Machine-learning estimates for known or invented materials

Formula; Space group; Case; Theory; Remark; Result
Zn2PF(112) surface; Pmmn; -; ML-r2SCAN meta-GGA; -; ionization energy 5.15 eV
tetragonal titanium trialuminide (001)/cubic indium antimonide (100) interface; -; -; ML-r²SCAN+rVV10 with HSE06 band edges; this method failed a lab check; electron barrier 0.01 eV
lanthanum aluminate (LaAlO3); Pnma; (100) slab, from the bulk band edges; ML-r2SCAN meta-GGA; -; ionization energy 6.64 eV
WCoRh2; Amm2; (100) surface; ML-r2SCAN meta-GGA; -; work function 4.79 eV
Nd3Ni13B2; P6/mmm; -; ML-r2SCAN meta-GGA; -; bulk modulus 160 GPa
β-AlIn0.5Ga0.5O3/β-Al1.5Ga0.5O3 on β-Al0.5In0.5GaO3(010); -; -; an ML model of a dielectric-dependent hybrid + spin-orbit coupling; this method failed a lab check; electron barrier from the first layer into the second 1.21 eV
In(101) on Y2SiO5(−111) (X2 oxyorthosilicate structure); -; -; ML-r²SCAN+rVV10 with HSE06 band edges; -; electron barrier 2.60 eV
antimony(0001)/monolayer germanium selenide junction; -; -; ML-r²SCAN+rVV10; -; unrelaxed work of separation 0.36 J/m²
V4ZrSn; R3m; -; ML-r2SCAN meta-GGA; -; plasma frequency 1.96 eV
PtCoO2 in contact with zinc selenide (001); -; -; ML-r²SCAN with HSE06 band edges; this method failed a lab check; electron barrier 1.83 eV
Ba2Pt2Si2Ti; C2/m; -; ML-r2SCAN meta-GGA; -; bulk modulus 54 GPa
fluorite-type lead fluoride (111)/silver(001) interface; -; -; ML-r²SCAN+rVV10; this method failed a lab check; work of separation 0.57 J/m²
orthorhombic perovskite-type sodium tantalate (120)/palladium(111) interface; -; -; ML-r²SCAN+rVV10; this method failed a lab check; work of separation 0.86 J/m²
Be2GaGe; P4/mmm; -; ML-r2SCAN meta-GGA; -; predicted band gap 0.00 eV
BaMgO2; C2; -; ML-r2SCAN meta-GGA; -; electronic permittivity by r2SCAN 3.44
Ca3ScTa3N8; R-3m; -; ML-r2SCAN meta-GGA; -; electron effective mass 0.32 electron masses